Values estimated by a neural network for possibly hypothetical materials (not simulated directly)

Sb in Pd at 800 K was studied in ML-r2SCAN meta-GGA, where its free energy of segregation to grain boundaries equals -0.34 eV.
Se-doped Ru at 400 K was studied in ML-r2SCAN meta-GGA, where its free energy of segregation to grain boundaries equals -1.28 eV.
Within ML-r2SCAN meta-GGA, In solute in hcp Co at 850 K is found to have a free energy of segregation to grain boundaries of -0.58 eV.
Within ML-r2SCAN meta-GGA, In-doped Al at 500 K is found to have a free energy of segregation to grain boundaries of -0.51 eV.
Within ML-r2SCAN meta-GGA, Bi-doped Mo at 600 K is found to have a free energy of segregation to grain boundaries of -1.64 eV.
Br in Pd at 650 K was studied in ML-r2SCAN meta-GGA, where its free energy of segregation to grain boundaries equals -0.75 eV.
Within ML-r2SCAN meta-GGA, Rh-doped Al at 450 K is found to have a free energy of segregation to grain boundaries of -0.52 eV.
Se-doped Cu at 650 K was studied in ML-r2SCAN meta-GGA, where its free energy of segregation to grain boundaries equals -0.81 eV.
Br-doped Ni at 600 K was studied in ML-r2SCAN meta-GGA, where its free energy of segregation to grain boundaries equals -1.27 eV.
Tl-doped Pd at 750 K was studied in ML-r2SCAN meta-GGA, where its free energy of segregation to grain boundaries equals -0.26 eV.
Br-doped Al at 750 K was studied in ML-r2SCAN meta-GGA, where its free energy of segregation to grain boundaries equals -1.61 eV.
Within ML-r2SCAN meta-GGA, K-doped Mo at 750 K is found to have a free energy of segregation to grain boundaries of -2.26 eV.
Au in Ni at 650 K was studied in ML-r2SCAN meta-GGA, where its free energy of segregation to grain boundaries equals -0.61 eV.
Mn-doped Mo at 600 K was studied in ML-r2SCAN meta-GGA, where its free energy of segregation to grain boundaries equals -0.39 eV.
Cr-doped Au at 600 K was studied in ML-r2SCAN meta-GGA, where its free energy of segregation to grain boundaries equals -0.10 eV.
Within ML-r2SCAN meta-GGA, Tc-doped Ir at 550 K is found to have a free energy of segregation to grain boundaries of -0.07 eV.